Machine-learned estimates follow: all values approximate what the named method would give, and none is a calculation or measurement. Some random noise has been added.

Density functional theory with estimated HSE06 puts the stepwise interstitial binding energy for the complex formed when an interstitial Zr atom joins the vacancy-centred B3V cluster in Ge (Fd-3m) (remark: all defects neutral) at 4.8 eV.
The estimated r2SCAN+rVV10 result for the work of separation after relaxation of Cr(110) in contact with Sn-ended 211 MAX-type Zr2SnC(0001) across an interface containing a sheet density of 7.1e14 F atoms per cm² (remark: this method has passed no lab check, and failed one on pairs that react) is 1.04 J/m².
The interface segregation energy (lowest-energy interface site minus semiconductor bulk site) for one Al atom in place of a host Si atom at the buried interface of CoSi2 (fluorite type)-covered Si(110) (remark: an idealized interface), according to estimated r2SCAN, is -1.4 eV.
The estimated HSE06 number for the defect binding energy (pair and separate parts all uncharged, positive means bound) of an extra H atom between lattice sites with an interstitial Pt atom as its nearest neighbour in cubic BN is 3.4 eV.
